Machine-learning estimates

NdZnPO [P4/nmm] by ML-r2SCAN meta-GGA (remark: 4f levels left out) -> predicted derivative of the band gap with respect to ln V 1.06 eV
Sr₂TiTe₄ [P2₁/m] by ML-r2SCAN+rVV10 -> predicted derivative of the band gap with respect to ln V 2.23 eV
Sr₂ZnSb₂ [Ibam] by ML-r2SCAN meta-GGA -> predicted derivative of the band gap with respect to ln V 1.62 eV
Cs₂Pt(TeO₃)Cl₂ [P1̄] by ML-r2SCAN+rVV10 -> predicted derivative of the band gap with respect to ln V 0.73 eV